Compound; Space group; System; Functional; Remark; Result
orthorhombic In3 Ti5; #65; neutral indium vacancy (V_In), at the In-rich extreme; ML-r2SCAN; -; formation energy 2.6 eV
Pb(001) on Li2SiO3(100) (lithium metasilicate structure); -; -; ML-r²SCAN+rVV10; this method failed a lab check; work of separation W_sep 0.3 J/m2
orthorhombic Ir2 O6 Si1; #62; -; ML-r2SCAN; -; estimated VBM–CBM gap 0.0 eV
La(111) on IrSi(011) (MnP structure); -; -; ML-r²SCAN+rVV10; this method failed a lab check; work of separation W_sep 3.5 J/m2
Hf4Ga3Al; Pmm2; -; ML-r2SCAN; -; Drude plasma frequency 4.2 eV
monoclinic Co4 Hg1 O8 Si1; #9; -; ML-r²SCAN, quasi-harmonic to first order; -; r2SCAN-calculated average linear thermal expansivity at T = 300 K 5 ppm/K
tetragonal Ge5 Mg9 O22 Sm4 Te3; #141; -; ML-r²SCANh; -; formation energy from the elements -2.6 eV/atom
triclinic Al2 Ge1 N3 Zn6; #1; -; ML-r2SCAN; -; modulus of rigidity (G) 52 GPa
orthorhombic Al1 In2 P3; #44; -; ML-r2SCAN; -; modulus of rigidity (G) 40 GPa
monoclinic Ge2 N6 Sr5(0 0 1) surface; #12; -; ML-r2SCAN; -; surface energy per unit area 0.8 J/m2
GaAs1−xPx (x = 0.125)–AlxGa1−xP (x = 0.5625) heterointerface, coherently strained to (001)-oriented GaAs0.125P0.875; -; -; ML-HSE06 with spin–orbit coupling; this method failed a lab check; CBO (Al0.5625Ga0.4375P − GaAs0.875P0.125) -0.3 eV
MgZr2Ni9; P4/mmm; (212) surface; ML-r2SCAN; -; surface energy per unit area 2.2 J/m2
a-Ge0.4Ga0.34Sn0.26Ox; -; -; ML-r2SCAN; a learned potential made the glass; static dielectric constant 11
tetragonal Pt4 S5 Zn1; #119; -; ML-r2SCAN; -; modulus of rigidity (G) 32 GPa
monoclinic Mg2 Pa1 S6 Tl3(0 1 0) surface; #12; -; ML-r²SCAN+rVV10; -; ionisation energy 5.2 eV
a-Ge–Si–Se (36 at.% Ge, 13 at.% Si and 51 at.% Se); -; -; ML-r2SCAN; a learned potential made the glass; static dielectric constant 15
tetragonal Cu2ZnSiTe4 (110)/orthorhombic SrHfO3 (010); -; -; ML-r²SCAN+rVV10; this method failed a lab check; work of separation W_sep 0.7 J/m2
BeZnBi2Te5; Cmc21; (110) surface; ML-r²SCAN+rVV10; -; ionisation energy 5.1 eV
cubic Hf1 In1 Ni1 Pd1; #216; -; ML-r2SCAN; -; Drude plasma frequency 4.6 eV
Ca (111)–WSi2 (110) interface; -; -; ML-r²SCAN+rVV10; this method failed a lab check; work of separation W_sep 2.2 J/m2
rhombohedral Li2 Pu3 Sc7 Te12; #166; -; ML-r2SCAN; -; modulus of rigidity (G) 29 GPa
tetragonal Mg1 Pt2 Zr2; #127; -; ML-r2SCAN; -; Drude plasma frequency 4.0 eV
spinel MgSc2S4 (100)/spinel MgIn2S4 (100); -; -; ML-r²SCAN+rVV10; this method failed a lab check; work of separation W_sep 2.3 J/m2
Sb (01-12) contact to 1L-MoTe2; -; -; ML-r²SCAN+rVV10 with HSE06 band edges; this method failed a lab check; Ec − EF at the interface 0.5 eV